Approximate values from a learned model for real and hypothetical materials (not calculations)

Calculations on P vacancy in Cd2PCl2 (P21/c) (in the growth that favours it most) with ML-r2SCAN+rVV10 with HSE06 band edges (remark: further charges may be stable) yield a formation energy with Fermi level at valence band top (charge -1) of 3.26 eV.